* In0.5Al0.5P/Al0.125Ga0.875As0.5625Sb0.4375 (substrate: GaAs(001)): ML-HSE06 + SOC (remark: this method failed a lab check) VBM of the first layer relative to the second layer -1.31 eV